Surrogate-model predictions

FeNi₃(110) on top of In(101)
functional: ML-predicted r2SCAN+rVV10
ideal work of separation (W_sep): 2.86 J/m^2

P4/mmm FePt(101) on F-43m AlP(100)
functional: ML-predicted r2SCAN+rVV10
remark: this method failed a lab check: work of separation
ideal work of separation (W_sep): 2.12 J/m^2

P42/mnm V8N(110) on Pm-3m LiTl(100)
functional: ML-predicted r2SCAN+rVV10
ideal work of separation (W_sep): 2.65 J/m^2

MnAl(001) on top of LaGa₂(10-11)
functional: ML-predicted r2SCAN+rVV10
ideal work of separation (W_sep): 2.47 J/m^2

Nb(111) on top of hexagonal BN(0001)
functional: ML-predicted r2SCAN+rVV10
remark: this method failed a lab check: work of separation
ideal work of separation (W_sep): 0.57 J/m^2

NbAu₂(10-10) on top of Pd₂Si(11-21)
functional: ML-predicted r2SCAN+rVV10
ideal work of separation (W_sep): 3.88 J/m^2

Ir(001) on Ni2Si(100) (Co2Si structure)
functional: ML-predicted r2SCAN+rVV10
remark: this method has passed no lab check, and failed one on pairs that react
separation work: 4.65 J/m^2

F-43m BN(110) on Fm-3m CsF(100)
functional: ML-predicted r2SCAN+rVV10
ideal work of separation (W_sep): 0.36 J/m^2